ML-r2SCAN+rVV10 with HSE06 band edges gives the O self-interstitial (O_i) in KSbTeO6 (#188) (remark: further charges may be stable) a charge-state transition level (+/0) under the CBM of 2.75 eV.

ML-HSE06 gives Se on P's site in Be2Ge2AsP3 (C2) (remark: further charges may be stable) a charge-state transition level (+/0) under the CBM of 0.06 eV.

ML-DD-RSH-CAM gives Al vacancy in Al3ONS2 (C2/m) (remark: further charges may be stable) a charge-state transition level (+/0) under the CBM of 3.49 eV.

ML-HSE06 predicts that interstitial Ti in In2Ti2S7 (C2/m) (remark: further charges may be stable) has a charge-state transition level (+/0) under the CBM of 0.00 eV.